Machine-learning estimates, not calculations

formula; symmetry; system; functional; result
bixbyite In2O3; Ia-3; Ge on In's site next to interstitial Mn; ML-HSE06 hybrid DFT; pairing energy (> 0 is attractive) for Ge_In (q = +1) + Mn_i (q = +1) → (Ge_In–Mn_i) (q = +2) 0.07 eV
baddeleyite-type hafnium oxide; -; Ni–Mn defect pair (Ni_Hf–Mn_i); ML-predicted HSE06 hybrid DFT; pairing energy (> 0 is attractive) for Ni_Hf (q = -2) + Mn_i (q = +1) → (Ni_Hf–Mn_i) (q = -1) 1.62 eV
2H-tungsten disulfide; P63/mmc; Si–C defect pair (Si_W–C_i); estimated HSE06 hybrid DFT; pairing energy (> 0 is attractive) for Si_W (q = -2) + C_i (q = +1) → (Si_W–C_i) (q = -1) 2.38 eV
tetragonal strontium titanate; -; B–vacancy defect pair (B_Sr–V_Sr); estimated HSE06 hybrid DFT; pairing energy (> 0 is attractive) for Fermi level at the host's own trapped hole's level 0.45 eV
rutile germanium dioxide; -; In interstitial migration, +3 charge state; ML-estimated r2SCAN meta-GGA; migration barrier 0.68 eV
corundum (alumina); -; O–Zn defect pair (O_Al–Zn_Al); surrogate HSE06 hybrid DFT; pairing energy (> 0 is attractive) for neutral defects 2.99 eV
wurtzite beryllium oxide; P63mc; B–Y defect pair (B_Be–Y_Be); ML-estimated HSE06 hybrid DFT; pairing energy (> 0 is attractive) for neutral defects 3.61 eV
HfZrO4; Pc; P on Zr's site next to a vacancy of Hf, an ordered alloy; ML-predicted HSE06 hybrid DFT; pairing energy (> 0 is attractive) for neutral defects 4.07 eV